Surrogate-model predictions

- Be(0001) on LaGaO3(120) (orthorhombic perovskite structure): surrogate r2SCAN+rVV10 (remark: this method failed a lab check: a work of adhesion's change between two substrates) work of separation 1.55 J/m²
- BaO(100) [Fm-3m]/RbCl(110) [Fm-3m]: surrogate r2SCAN+rVV10 work of separation 0.29 J/m²
- C2/m AlNbO4(110) on R-3c LaAlO3(10-14): surrogate r2SCAN+rVV10 work of separation 1.89 J/m²
- Fm-3m Rb2Te(111) on R-3m Ca2Pt3O8(0001): surrogate r2SCAN+rVV10 work of separation 1.03 J/m²
- Ca(100) [Fm-3m]/V₃B₂(201) [P4/mbm]: surrogate r2SCAN+rVV10 work of separation 2.03 J/m²
- TaGe₂(10-11) [P6₂22]/NbGa₃(112) [I4/mmm]: surrogate r2SCAN+rVV10 work of separation 2.5 J/m²
- Fm-3m PbTe(100) on F-43m ZnS(110): surrogate r2SCAN+rVV10 work of separation 0.31 J/m²
- Hf(0001) bonded to YSi(010): surrogate r2SCAN+rVV10 (remark: this method has passed no lab check, and failed one on pairs that react) work of separation 2.34 J/m²
- Hf(0001) [P6₃/mmc]/HoHg(111) [Pm-3m]: surrogate r2SCAN+rVV10 work of separation 2.81 J/m²
- P42/mnm MgF2(110) on R-3m Ba3V2O8(0001): surrogate r2SCAN+rVV10 work of separation 0.36 J/m²
- Ta(110) on ZnGa2O4(001) (spinel structure): surrogate r2SCAN+rVV10 (remark: this method failed a lab check: a work of adhesion's change between two substrates) work of separation 2.06 J/m²
- HfTe₂(0001) [P-3m1]/TbN(100) [Fm-3m]: surrogate r2SCAN+rVV10 (remark: this method failed a lab check: work of separation) work of separation 0.52 J/m²
- Ga₂AsP(100) [P-4m2] [zincblende (110)]/SiGe(110) [F-43m]: surrogate r2SCAN+rVV10 work of separation 2.58 J/m²
- Sn(100) bonded to TiSi(110): surrogate r2SCAN+rVV10 (remark: this method has passed no lab check, and failed one on pairs that react) work of separation 1.59 J/m²
- Ru₂B₃(10-10) [P6₃/mmc]/MgSiAs₂(101) [I-42d]: surrogate r2SCAN+rVV10 (remark: this method failed a lab check: work of separation) work of separation 2.01 J/m²
- LuMg(110) [Pm-3m]/Mg(10-10) [P6₃/mmc]: surrogate r2SCAN+rVV10 work of separation 1.8 J/m²
- NiS(11-20) [R3m]/VB₂(10-12) [P6/mmm]: surrogate r2SCAN+rVV10 work of separation 3.07 J/m²
- Zr(0001) [P6₃/mmc]/Co₂Si(001) [Pnma]: surrogate r2SCAN+rVV10 work of separation 4.36 J/m²
- YAg(100) [Pm-3m]/CuI(100) [F-43m]: surrogate r2SCAN+rVV10 (remark: this method failed a lab check: work of separation) work of separation 1.54 J/m²
- TaSb₂(20-1) [C2/m]/BN(100) [F-43m]: surrogate r2SCAN+rVV10 (remark: this method failed a lab check: work of separation) work of separation 0.92 J/m²
- F-43m ZnTe(110) on Fm-3m Rb2TeCl6(110): surrogate r2SCAN+rVV10 work of separation 0.32 J/m²
- TiB₂(10-12) [P6/mmm]/MgO(100) [Fm-3m]: surrogate r2SCAN+rVV10 (remark: this method failed a lab check: work of separation) work of separation 1.9 J/m²
- YAg(100) [Pm-3m]/PaIr₃(100) [Pm-3m]: surrogate r2SCAN+rVV10 work of separation 4.67 J/m²
- ScSi(001) [Cmcm]/Ba₃SnO(111) [Pm-3m]: surrogate r2SCAN+rVV10 work of separation 1.46 J/m²